Crystal; Symmetry; System; Method; γ_surf [J m⁻²]
Mg₁₁CdP₄N₄; Cm, #8; (001)-oriented surface; ML-r2SCAN meta-GGA; 0.99